Formula & Symmetry & Functional & Result \\
\hline
AgHfZn & P4/nmm & ML-DFT (r2SCAN) & highest plasma frequency 4.80 eV \\
Y2MoSnC & P4/mmm & ML-DFT (r2SCAN) & least unscreened plasma energy over polarisations 2.77 eV \\